Estimates for ideal, clean interfaces

Fe3Al2Si4(010) on YH2(111) | surrogate r2SCAN+rVV10 | work per unit area to separate the interface into two free surfaces: 2.07 J m-2